Estimated by a model fitted to DFT

According to estimated HSE06 hybrid DFT, Al on Ga's site next to Na on Ga's site in β-Ga2O3 (space group C2/m) has a binding energy (positive if they attract) (Al_Ga(0) + Na_Ga(-2) → Al_Ga–Na_Ga(-2)) of 0.03 eV.
At the estimated HSE06 hybrid DFT level, the Zn_Sn–Liᵢ center in rutile SnO₂ (space group P4₂/mnm) shows a binding energy (positive if they attract) (Zn_Sn(-2) + Li_i(+1) → Zn_Sn–Li_i(-1)) of 1.45 eV.
At the ML-predicted HSE06 hybrid DFT level, Re on Al's site next to interstitial Li in rhombohedral LaAlO3 (space group R-3c) (remark: shallow levels aren't counted) shows a transition level above valence band (+2/+1) of 3.9 eV.
At the surrogate HSE06 hybrid DFT level, the Na_W–Si_W center in 2H-WSe₂ (remark: shallow levels aren't counted) shows a transition level below conduction band (-1/-2) of 0.66 eV.
According to ML-estimated HSE06 hybrid DFT, the Be_Zr–Ta_Hf center in ZrHfO₄ (space group Pc) (atomically ordered alloy) has a binding energy (positive if they attract) (between neutral defects) of 3.92 eV.
At the estimated HSE06 hybrid DFT level, the Ag_Ge–Nᵢ center in argutite (GeO₂) shows a binding energy (positive if they attract) (between neutral defects) of 3.26 eV.
According to surrogate HSE06 hybrid DFT, the Mo_Ga–Niᵢ center in zinc-blende GaAs (space group F-43m) (remark: shallow levels aren't counted) has a transition level above valence band (+2/+1) of 0.14 eV.
At the surrogate HSE06 hybrid DFT level, the B_Hf–P_Hf center in HfSiO₄ (space group I4₁/amd) shows a binding energy (positive if they attract) (B_Hf(-1) + P_Hf(+1) → B_Hf–P_Hf(0)) of 0.97 eV.
At the ML-HSE06 hybrid DFT level, Fe on Zn's site next to a vacancy of Zn in InGaZnO4 (space group P2/m) (an ordered alloy) shows a binding energy (positive if they attract) (Fe_Zn(+1) + v_Zn(+1) → Fe_Zn–v_Zn(+2)) of -0.05 eV.
At the ML-HSE06 hybrid DFT level, Pt on C's site next to Ti on Si's site in 4H-SiC (space group P63mc) shows a binding energy (positive if they attract) (between neutral defects) of 0.99 eV.
According to ML-predicted r2SCAN meta-GGA, Ta hopping between interstitial positions in monoclinic ZrO₂ (3+ charge state) has a migration barrier of 2.43 eV.
At the ML-predicted HSE06 hybrid DFT level, the Li_Zn–S_Se center in zinc-blende ZnSe (space group F-43m) shows a binding energy (positive if they attract) (Fermi level at the conduction band's bottom) of 0.18 eV.
According to ML-estimated HSE06 hybrid DFT, Ge on Si's site next to interstitial vanadium (V, which isn't a vacancy) in diamond cubic Si (space group Fd-3m) (remark: shallow levels aren't counted) has a transition level above valence band (+1/0) of 1.01 eV.
At the ML-HSE06 hybrid DFT level, the Ca_Zn–Si_Zn center in zincite (ZnO) shows a binding energy (positive if they attract) (Ca_Zn(0) + Si_Zn(+2) → Ca_Zn–Si_Zn(+2)) of 0.14 eV.
At the surrogate HSE06 hybrid DFT level, F on N's site next to interstitial Ga in wurtzite GaN (space group P63mc) shows a binding energy (positive if they attract) (F_N(0) + Ga_i(+1) + 2 e⁻ → F_N–Ga_i(-1)) of 2.03 eV.
According to surrogate HSE06 hybrid DFT, the As_O–As_O center in α-quartz SiO₂ has a binding energy (positive if they attract) (Fermi level at the valence band's top) of 0.5 eV.